The following values are all machine-learning estimates of the named functional's results, rather than calculations or measurements. Some random noise has been added.

Modelling the nearest-neighbour configuration of Co on the Ge sublattice and an extra Cr atom between lattice sites in SiGe (F-43m) with ML-HSE06, one finds that the binding energy (drop in energy from two distant neutral defects to one neutral pair) is about 2.3 eV.
At the ML-HSE06 level, the binding energy for the Zr interstitial immediately neighbouring one Li atom in an interstitial position in SiGe (F-43m) (remark: all defects neutral) is 0.5 eV.
In the ML-HSE06 description of a single F interstitial adjacent to Mo on the Ge sublattice in Ge (Fd-3m), the binding energy (neutral pair relative to its separate neutral parts, positive if bound) is about 1.8 eV.
The binding energy (separated minus paired, all defects neutral) obtained with ML-HSE06 for SiGe (F-43m) with substitutional H on the Ge site sitting right next to Y occupying one Si site is about 3.1 eV.
The ML-HSE06 number for the pairwise binding energy of the first-neighbour pair formed by a single Ag atom replacing Ge and an interstitial Nb atom in SiGe, ordered as zinc blende (the real alloy is random) (remark: all defects neutral) is 1.8 eV.
For an extra W atom between lattice sites in the first coordination shell of the Nb_i defect in SiGe, ordered as zinc blende (the real alloy is random), ML-HSE06 gives the neutral-state binding energy as about 0.90 eV.
If ML-HSE06 is used for an interstitial Hf atom attached to a monovacancy with four Mg substituted in its first shell in Ge (Fd-3m), the resulting interstitial binding energy (relative to the existing neutral cluster and a distant neutral interstitial, positive if bound) is 2.2 eV.
The ML-HSE06 value of the pair binding energy (energy of the isolated neutral defects minus that of the neutral pair) for germanium with W substituting for Ge sitting right next to a substitutional P atom is about 1.4 eV.
Method: ML-HSE06; property: defect-pair binding energy; structure: Cd at a site normally held by Ge with a substitutional Cd atom as its nearest neighbour in Ge (Fd-3m) (remark: all defects neutral); value: 1.04 eV.
With ML-HSE06, the neutral-pair binding energy for a defect pair in Ge with substitutional Se on the Ge site next to substitutional Ag on the Ge site is 1.9 eV.
The ML-HSE06 value of the incremental interstitial binding energy for the complex formed when an interstitial Ni atom joins the vacancy-dopant cluster Bi4V in germanium (remark: all defects neutral) is 0.70 eV.
Within ML-HSE06, the pairwise binding energy for a complex of La substituting for Si and the Cu interstitial at nearest-neighbour separation in Si (Fd-3m) (remark: all defects neutral) comes to 2.45 eV.
With ML-HSE06, the defect-pair binding energy for silicon containing O on the Si sublattice and Ag on a host lattice site as nearest neighbours (remark: all defects neutral) is about 2.5 eV.
Note that the ML-HSE06 defect-pair binding energy (all species neutral, positive for attraction) for the 1NN complex of interstitial Pd with one Zn atom in an interstitial position in Ge is 0.8 eV.
This section concerns Au at a site normally held by Ge adjacent to H occupying one Ge site in Ge (Fd-3m) (remark: all defects neutral), whose defect-defect binding energy in ML-HSE06 is 1.1 eV.
Evaluating the pair binding energy (neutral charge states, negative if unbound) for the Zn_i defect adjacent to one Ta atom in an interstitial position in germanium with ML-HSE06 gives 1.17 eV.
Using ML-HSE06, we find that the total binding energy (energy released on assembling the neutral cluster from isolated neutral defects) for a vacancy with one Sn and one C on neighbouring lattice sites in Ge (Fd-3m) is 0.8 eV.
